Surrogate-model predictions

According to ML-estimated r2SCAN+rVV10, the interface between Sr (111) and LiF (001) (rock salt structure) (remark: this method failed a lab check: a work of adhesion's change between two substrates) has a W_sep of 0.24 J m⁻².

According to ML-estimated r2SCAN+rVV10, a film of Ni2Si (100) [Pnma] on ScNbO4 (110) [P2/c] (remark: this method failed a lab check: work of separation) has a W_sep of 1.23 J m⁻².

According to ML-estimated r2SCAN+rVV10, a film of ScPt (110) [Pm-3m] on BaSnO3 (110) [Pm-3m] (remark: this method failed a lab check: work of separation) has a W_sep of 2.78 J m⁻².

At the ML-estimated r2SCAN+rVV10 level, Fm-3m LaBi(100) on Pm-3m BaSnO3(100) (remark: this method failed a lab check: work of separation) shows a W_sep of 1.47 J m⁻².

According to ML-estimated r2SCAN+rVV10, Fd-3m YIr2(100) on P-62m Pt2Ge(10-10) has a W_sep of 3.58 J m⁻².

At the ML-estimated r2SCAN+rVV10 level, Im-3m Mo(110) on I-42d CuGaSe2(103) (remark: this method failed a lab check: work of separation) shows a W_sep of 2.64 J m⁻².

At the ML-estimated r2SCAN+rVV10 level, P63/mmc Ru(0001) on R-3m RbSmSe2(0001) (remark: this method failed a lab check: work of separation) shows a W_sep of 0.48 J m⁻².

At the ML-estimated r2SCAN+rVV10 level, a film of Fe3Al2Si4 (010) [Cmcm] on AlAs (110) [F-43m] (remark: this method failed a lab check: work of separation) shows a W_sep of 1.91 J m⁻².

At the ML-estimated r2SCAN+rVV10 level, a film of NbN (100) [Fm-3m] on Mo2C (111) [Pbcn] shows a W_sep of 3.23 J m⁻².

According to ML-estimated r2SCAN+rVV10, a film of TaNi2 (001) [I4/mmm] on Cu3Sn (001) [Pmmn] has a W_sep of 3.22 J m⁻².

At the ML-estimated r2SCAN+rVV10 level, a film of InSe (0001) [R3m] on NiCl2 (0001) [R-3m] shows a W_sep of 0.22 J m⁻².

According to ML-estimated r2SCAN+rVV10, a film of Cs2HgO2 (101) [I4/mmm] on MgB4 (100) [Pnma] has a W_sep of 1.25 J m⁻².

According to ML-estimated r2SCAN+rVV10, a film of TiRu (111) [Pm-3m] on AlP (111)A [F-43m] (remark: this method failed a lab check: work of separation) has a W_sep of 3.71 J m⁻².

According to ML-estimated r2SCAN+rVV10, a film of InGaO3 (0001) [P6_3/mmc] on AgScSe2 (10-10) [P-3m1] has a W_sep of 0.93 J m⁻².

At the ML-estimated r2SCAN+rVV10 level, a film of V3B2 (110) [P4/mbm] on CoSn (20-21) [P6/mmm] shows a W_sep of 4.3 J m⁻².

According to ML-estimated r2SCAN+rVV10, a film of BiTi8O7 (010) [Cmmm] on Au (111) [Fm-3m] has a W_sep of 1.87 J m⁻².

According to ML-estimated r2SCAN+rVV10, a film of In (101) [I4/mmm] on NiS (11-20) [R3m] has a W_sep of 1.19 J m⁻².

At the ML-estimated r2SCAN+rVV10 level, a film of Pt (110) [Fm-3m] on CuAu (001) [P4/mmm] shows a W_sep of 4.1 J m⁻².

According to ML-estimated r2SCAN+rVV10, a film of CaAg (010) [Cmcm] on CrO2 (110) [P4_2/mnm] has a W_sep of 2.97 J m⁻².

According to ML-estimated r2SCAN+rVV10, a film of PbSe (111) [Fm-3m] on Cd2GeAs4 (100) [Pnma] has a W_sep of 0.51 J m⁻².

According to ML-estimated r2SCAN+rVV10, a film of RbLaS2 (0001) [R-3m] on Ga2O3 (0001) [R-3c] has a W_sep of 0.48 J m⁻².

According to ML-estimated r2SCAN+rVV10, a film of Sb (0001) [R-3m] on ZnF2 (100) [P4_2/mnm] (remark: this method failed a lab check: work of separation) has a W_sep of 0.31 J m⁻².

At the ML-estimated r2SCAN+rVV10 level, a film of Co (0001) [P6_3/mmc] on MoSi2 (101) [I4/mmm] shows a W_sep of 4.28 J m⁻².

At the ML-estimated r2SCAN+rVV10 level, Im-3m Cr(100) on I4/mmm VNi3(101) shows a W_sep of 4.45 J m⁻².